Estimates for ideal, clean interfaces

{"compound": "AlP(110) on Na₂HgO₂(110)", "method": "estimated r2SCAN+rVV10", "work of separation W_sep [J m⁻²]": 0.7}
{"compound": "CoAl(110) on a B-terminated ZrB₂(0001) substrate", "method": "estimated r2SCAN+rVV10", "remark": "this method has passed no lab check, and failed one on pairs that react", "work of separation W_sep [J m⁻²]": 4.7}
{"compound": "Cr₃Si(110) on Ta₂Ni(211)", "method": "estimated r2SCAN+rVV10", "work of separation W_sep [J m⁻²]": 5.4}
{"compound": "ZrIr₃(110) on VFeSb(110)", "method": "estimated r2SCAN+rVV10", "remark": "this method failed a lab check: work of separation", "work of separation W_sep [J m⁻²]": 4.7}
{"compound": "R-3m Bi(01-12) on P-3m1 Co2AlSi2(0001)", "method": "estimated r2SCAN+rVV10", "work of separation W_sep [J m⁻²]": 1.3}
{"compound": "Hf(0001) on a Pd₂Si(0001) substrate", "method": "estimated r2SCAN+rVV10", "remark": "this method has passed no lab check, and failed one on pairs that react", "work of separation W_sep [J m⁻²]": 4}
{"compound": "Ag(110) on Cu₂GeTe₃(010)", "method": "estimated r2SCAN+rVV10", "work of separation W_sep [J m⁻²]": 1}
{"compound": "Fm-3m Pt(111) on Pm-3m Sr3BiN(110)", "method": "estimated r2SCAN+rVV10", "remark": "this method failed a lab check: work of separation", "work of separation W_sep [J m⁻²]": 1.7}
{"compound": "ThRh₃(110) on rhombohedral CuAlO₂(01-12)", "method": "estimated r2SCAN+rVV10", "remark": "this method failed a lab check: work of separation", "work of separation W_sep [J m⁻²]": 1.8}
{"compound": "cubic La(100) on RbAlF₄(100)", "method": "estimated r2SCAN+rVV10", "remark": "this method failed a lab check: work of separation", "work of separation W_sep [J m⁻²]": 0.6}
{"compound": "VTc(110) on bcc W(110)", "method": "estimated r2SCAN+rVV10", "work of separation W_sep [J m⁻²]": 5.9}
{"compound": "R-3c IrF3(10-14) on Fm-3m Rb2PtCl6(110)", "method": "estimated r2SCAN+rVV10", "work of separation W_sep [J m⁻²]": 1}
{"compound": "ZrB₁₂(110) on β-W(110)", "method": "estimated r2SCAN+rVV10", "work of separation W_sep [J m⁻²]": 5.4}
{"compound": "Zr₃AlN(001) on B₁₃C₂(01-12)", "method": "estimated r2SCAN+rVV10", "work of separation W_sep [J m⁻²]": 4.1}
{"compound": "δ-NbN(100) on YAg(110)", "method": "estimated r2SCAN+rVV10", "work of separation W_sep [J m⁻²]": 2.1}
{"compound": "rhombohedral Ga₂O₃(01-12) on LaFeO₃(110)", "method": "estimated r2SCAN+rVV10", "work of separation W_sep [J m⁻²]": 1.9}
{"compound": "P63/mmc Ti2GaN(0001) on Fm-3m Li2S(111)", "method": "estimated r2SCAN+rVV10", "remark": "this method failed a lab check: work of separation", "work of separation W_sep [J m⁻²]": 1}
{"compound": "Ca(001) on ZnTiO3(10−14) (ilmenite structure)", "method": "estimated r2SCAN+rVV10", "remark": "this method failed a lab check: a work of adhesion's change between two substrates", "work of separation W_sep [J m⁻²]": 2.1}
{"compound": "SiTe₂(0001) on MgAu(110)", "method": "estimated r2SCAN+rVV10", "work of separation W_sep [J m⁻²]": 1}
{"compound": "K₃P(10-10) on Li₂S(110)", "method": "estimated r2SCAN+rVV10", "work of separation W_sep [J m⁻²]": 0.4}
{"compound": "Pm-3m ScPt(111) on Pm-3m TaIr3(111)", "method": "estimated r2SCAN+rVV10", "work of separation W_sep [J m⁻²]": 3.7}
{"compound": "Sr(001) on a Ta₂Si(112) substrate", "method": "estimated r2SCAN+rVV10", "remark": "this method has passed no lab check, and failed one on pairs that react", "work of separation W_sep [J m⁻²]": 1.8}
{"compound": "Ba₂PdF₆(100) on Ba₂CaWO₆(110)", "method": "estimated r2SCAN+rVV10", "work of separation W_sep [J m⁻²]": 1.3}
{"compound": "Im-3m Na(110) on P-3m1 Zr5Te6(11-20)", "method": "estimated r2SCAN+rVV10", "work of separation W_sep [J m⁻²]": 0.9}